Approximate values from a learned model (not calculations)

We ran ML-r2SCAN+U+rVV10 on Li7W5O16 (P42/m) (remark: without LO-TO splitting) and found that its top optical phonon is 878 cm⁻¹.
We ran ML-DFT (r2SCAN) on a neutral missing silicon atom (v$_\text{Si}$) in NaSi$_{5}$As$_{2}$ (C2/m) (Si-rich) and found that its defect formation energy is 1.8 eV.
We ran ML-r2SCAN+rVV10 on a-Si$_{76}$Ta$_{10}$Te$_{14}$ (remark: a learned potential made the glass) and found that its formation energy is 0.1 eV/atom.
We ran ML-r2SCAN+rVV10 on SiGe (110) with an Au (100) overlayer (remark: this method failed a lab check) and found that its work of separation is 2.3 J/m².
We ran ML-r2SCAN+U on SrCrO3 (P4/mbm) and found that its mean electron mass is 5 electron masses.
When a (110) slab of AgAuS (Pnma) is calculated with ML-DFT (r2SCAN), the ionization potential is 5.6 eV.
We ran ML-hybrid DFT (HSE06) on aluminum substituting for zinc (Al$_\text{Zn}$) in ordered ZnTe$_{0.5}$Se$_{0.5}$ (R3m) (remark: further charges may be stable) and found that its transition level above valence band (+1/0) is 1.5 eV.
When a-Si$_{0.77}$Na$_{0.23}$O$_{1.655}$ is calculated with ML-r2SCAN+rVV10 (remark: a learned potential made the glass), the formation energy is -2.9 eV/atom.
When amorphous Hf52La48 oxynitride with 16% N is calculated with ML-r2SCAN+rVV10 (remark: a learned potential made the glass), the Young's modulus is 105 GPa.
When Mn$_{4}$Te$_{3}$Cl$_{2}$ (C2/m) is calculated with ML-r2SCAN+rVV10, the mean electron mass is 1.1 electron masses.
When BiTaO$_{3}$ (Fd$\bar{3}$m) is calculated with ML-hybrid DFT (HSE06), the estimated band gap is 0.0 eV.
We ran ML-DFT (r2SCAN) on V$_{4}$Ge$_{2}$PtRh$_{2}$Au$_{2}$ (Cmm2) and found that its shear modulus is 61 GPa.
When the (311) surface of ThPt2 (Fd-3m) is calculated with ML-DFT (r2SCAN), the work function is 3.5 eV.
We ran ML-r2SCAN+U on YFeSc2O6 (Pnma) and found that its mean electron mass is 15 electron masses.
We ran ML-DFT (r2SCAN) on Ca$_{12}$Al$_{14}$O$_{33}$ (P4$_{3}$32) and found that its estimated band gap is 3.5 eV.
We ran ML-r2SCAN+rVV10 on C$_{10}$H$_{11}$ClN$_{2}$OS (P$\bar{1}$) and found that its mean electron mass is 6 electron masses.
When K$_{2}$CaSnO$_{4}$ (P$\bar{4}$3n) is calculated with ML-DFT (r2SCAN), the energy of formation is -2.1 eV per atom.
We ran ML-HSE06 + SOC on AlAs0.25P0.75/Al0.625Ga0.375As0.4375P0.5625 on GaAs(001) (remark: this method failed a lab check) and found that its electron barrier from the first layer into the second is 0.3 eV.
When a-Si$_{0.55}$Al$_{0.24}$Y$_{0.21}$O$_{x}$N$_{y}$ (N/(N+O) = 0.22) is calculated with ML-hybrid DFT (HSE06) (remark: a learned potential made the glass), the estimated gap with tail states is 4.7 eV.
We ran ML-DFT (r2SCAN) on a (112) slab of BaAuTl$_{3}$ (I4mm) and found that its adsorption energy of H by r2SCAN is 0.1 eV.
When Ga$_{2}$Se$_{2}$HCl (P2$_{1}$/m) is calculated with ML-r2SCAN+rVV10, the energy of formation is -0.7 eV per atom.
We ran ML-r2SCAN with HSE06 band edges on the ZrNi$_{3}$/AlP (001) interface (remark: this method failed a lab check) and found that its electron barrier is 0.6 eV.
We ran ML-hybrid DFT (HSE06) on Rb$_{4}$YAc$_{3}$O$_{8}$ (R$\bar{3}$m) and found that its estimated band gap is 4.2 eV.
We ran ML-DFT (r2SCAN) on Na$_{2}$Cr$_{3}$Hf$_{4}$Ge$_{3}$O$_{24}$ (P1) and found that its electronic permittivity is 3.6.